Machine-learning estimates, not calculations

Within ML-r2SCAN+rVV10, Ta2B(001) on a Ti2GaN(0001) substrate is found to have a work of separation (WoS) of 5.33 J/m².
In(110) on a Hf5Ge3(10-10) substrate was studied in ML-r2SCAN+rVV10, where its work of separation (WoS) equals 2.62 J/m².
YGa2(11-20) on a Mo3Si(100) substrate was studied in ML-r2SCAN+rVV10, where its work of separation (WoS) equals 3.39 J/m².
CuS(0001) on a Ca4As2O(001) substrate was studied in ML-r2SCAN+rVV10 (remark: this method failed a lab check: work of separation), where its work of separation (WoS) equals 1.19 J/m².
ErSb(100) on an InGaP2(100) [zincblende (110)] substrate was studied in ML-r2SCAN+rVV10 (remark: this method failed a lab check: work of separation), where its work of separation (WoS) equals 0.8 J/m².
NaBr(100) on a LaSeF(10-10) substrate was studied in ML-r2SCAN+rVV10, where its work of separation (WoS) equals 0.53 J/m².
Within ML-r2SCAN+rVV10, CuGaTe2(110) on an AgInSe2(110) substrate is found to have a work of separation (WoS) of 0.93 J/m².
Within ML-r2SCAN+rVV10, ZrTe3(10-1) on a CaGeN2(001) substrate (remark: this method failed a lab check: work of separation) is found to have a work of separation (WoS) of 1.18 J/m².
HoTe(100) on a Na2Se(111) substrate was studied in ML-r2SCAN+rVV10 (remark: this method failed a lab check: work of separation), where its work of separation (WoS) equals 0.36 J/m².
IrGe(011) on a Ba2ZnBi2(011) substrate was studied in ML-r2SCAN+rVV10 (remark: this method failed a lab check: work of separation), where its work of separation (WoS) equals 1.6 J/m².
Within ML-r2SCAN+rVV10, Cs(100) on a Cu(111) substrate is found to have a work of separation (WoS) of 0.81 J/m².
a film of Pd(001) on Si2N2O(010) (sinoite structure) was studied in ML-r2SCAN+rVV10 (remark: this method failed its lab check), where its interfacial cleavage energy equals 2.16 J/m².